Estimates from a network trained on simulations for materials that may not exist (not calculations)

Formula  Method  Remark  Work of separation [J m-2]
Bi(0001)/Ni<sub>2</sub>Si(100) (Co2Si type) interface  ML-r2SCAN+rVV10  this method failed a lab check  1.37
Mo(110) on VSi2(11−21) (C40 structure)  ML-r2SCAN+rVV10  this method failed a lab check  4.57